Crystal, Symmetry, Functional, Remark, Result
tetragonal La8Y2Mg3Sn2N, "P4/nmm, #129", ML-r2SCAN meta-GGA, -, room-temperature resistivity 126 micro-ohm cm
AlGaAs (Al fraction 0.5)/Hg0.0625Zn0.5625Cd0.375Se0.9375Te0.0625 on GaAs(001), -, ML-HSE06 + SOC, this method failed a lab check, valence band offset of Al0.5Ga0.5As with respect to Hg0.0625Zn0.5625Cd0.375Se0.9375Te0.0625 0.33 eV
LaSeF(10-10)/Y(100) (Fm-3m) interface, -, ML-r²SCAN+rVV10, this method failed a lab check, interface separation energy 1.32 J/m²
tetragonal TaAuSn2(100) surface, "P4/mmm, #123", ML-r2SCAN meta-GGA, -, surface energy σ 0.53 J/m²